| Compound | Method | Remark | Separation work [J/m^2] |
|---|---|---|---|
| tetragonal Co2B(101)/hexagonal GaN(11-20) interface | ML-r2SCAN+rVV10 | this method failed a lab check | 2.45 |
| orthorhombic TaB(010)/tetragonal SnO(001) interface | ML-r2SCAN+rVV10 | this method failed a lab check | 2.06 |
| cubic Sr3BiN(110)/hexagonal MoTe2(0001) interface, coincidence cell 2 | ML-r2SCAN+rVV10 | this method failed a lab check | 0.50 |
| tetragonal Mo5Si3(110)/monoclinic Ta2O5(100) interface | ML-r2SCAN+rVV10 | this method failed a lab check | 1.67 |
| tetragonal CoF2(100)/hexagonal NbN(10-10) interface, coincidence cell 2 | ML-r2SCAN+rVV10 | this method failed a lab check | 1.44 |
| hexagonal NbGe2(10-11)/cubic VIr3(110) interface | ML-r2SCAN+rVV10 | this method failed a lab check | 4.54 |
| rhombohedral AlF3(10-11)/rhombohedral NaYS2(0001) interface, coincidence cell 2 | ML-r2SCAN+rVV10 | this method failed a lab check | 0.31 |
| TaN(10-11) (P-62m)/hexagonal BaAg5(11-21) interface | ML-r2SCAN+rVV10 | this method failed a lab check | 1.87 |
| tetragonal Ba2CaWO6(112)/rhombohedral Al2O3(11-23) interface | ML-r2SCAN+rVV10 | this method failed a lab check | 2.03 |
| monoclinic ScNbO4(110)/cubic BAs(110) interface | ML-r2SCAN+rVV10 | this method failed a lab check | 1.15 |
| trigonal HfTe2(0001)/monoclinic Ta2O5(100) interface | ML-r2SCAN+rVV10 | this method failed a lab check | 0.32 |
| cubic CaF2(111)/monoclinic Lu2WO6(100) interface | ML-r2SCAN+rVV10 | this method failed a lab check | 0.96 |
| tetragonal Sn(110)/cubic ZrCoBi(110) interface | ML-r2SCAN+rVV10 | this method failed a lab check | 2.02 |
| P-3m1 Sc2C(01-11) on F-43m GaSb(100) | ML-r2SCAN+rVV10 | this method failed a lab check | 1.91 |
| tetragonal NbIr(110)/cubic GaP(110) interface, coincidence cell 2 | ML-r2SCAN+rVV10 | this method failed a lab check | 3.09 |
| rhombohedral Ga2O3(10-11)/tetragonal InGaP2(100) [zincblende (110)] interface | ML-r2SCAN+rVV10 | this method failed a lab check | 1.12 |
| rhombohedral Bi(0001)/cubic In2O3(110) interface | ML-r2SCAN+rVV10 | this method failed a lab check | 0.75 |
| C2/m Zn2V2O7(110) on P-3m1 PtTe2(0001) | ML-r2SCAN+rVV10 | this method failed a lab check | 0.38 |
| P6222 NbGe2(0001) on P42/mnm RuIn3(001) | ML-r2SCAN+rVV10 | this method failed a lab check | 2.26 |
| rhombohedral KLaTe2(10-14)/orthorhombic Zn2SnO4(100) [spinel (110)] interface | ML-r2SCAN+rVV10 | this method failed a lab check | 1.20 |
| tetragonal AgInS2(101)/rhombohedral GeTe(11-20) interface | ML-r2SCAN+rVV10 | this method failed a lab check | 0.55 |
| F-43m NiMnSb(111) on P-3m1 Nd2O2Se(0001) | ML-r2SCAN+rVV10 | this method failed a lab check | 1.50 |
| tetragonal RuO2(110)/cubic SiC2N4(111) interface | ML-r2SCAN+rVV10 | this method failed a lab check | 1.17 |
| Pbcn Rh2S3(100) on P63mc GaN(0001)A | ML-r2SCAN+rVV10 | this method failed a lab check | 2.28 |